Predictions of a model fitted to DFT for real and hypothetical materials (not calculations).

| Crystal | Symmetry | Case | Theory | Remark | Result |
|---|---|---|---|---|---|
| Bi₃PdNbRb | Amm2, No. 38 | - | ML-r2SCAN+rVV10 | - | cohesive energy with SOC 3.18 eV atom⁻¹ |
| gallium orthotantalate | P2/c, No. 13 | B_{O}, in the growth that favours it most | ML-r2SCAN with HSE06 band edges | further charges may be stable | ΔEf(q = -1) with the Fermi energy at the VBM 8.56 eV |
| Sc₂MgSe₂S₂ | R3̄m, No. 166 | - | ML-r2SCAN+rVV10 and r2SCAN | - | electron polaron binding energy 61 meV |
| WTa₂S₆ | Cm, No. 8 | - | ML-DFT-r2SCAN | - | ωp,min 0.59 eV |
| CaNpCuSi2SO4 | P4/nmm | - | ML-DFT-r2SCAN | - | average longitudinal optical (LO) phonon energy 44.7 meV |
| YFeB₂O₆ | C2, No. 5 | - | ML-r2SCAN+U | - | largest atom-resolved magnetic moment 4.1 μB |
| ScH₆Ta₃O₁₂ | Cc, No. 9 | - | ML-DFT-r2SCAN | - | vt 2.52 km/s |
| GaBiSr₂O₆ | P1̄, No. 2 | - | ML-r2SCAN+rVV10 | - | cV(298 K) 0.377 J g⁻¹ K⁻¹ |
| Ta₂Co on top of c-BN(110) | - | - | ML-r2SCAN with HSE06 band edges | this method failed a lab check | Schottky barrier height for holes 2.71 eV |
| Ir₄Tc₁₀Al₉Nb₅ | R3̄m, No. 166 | - | ML-DFT-r2SCAN | - | volumetric mass density 9.8 g/cm³ |
| Ru(0001) on Ta2Si(101) (CuAl2 structure) | - | - | ML-r2SCAN+rVV10 | this method failed a lab check | Wad (capped at 2γ_metal) 5.2 J m⁻² |
| CuInSn4 | C2/c | - | ML-DFT-r2SCAN | - | second-order elastic constant C33 71 GPa |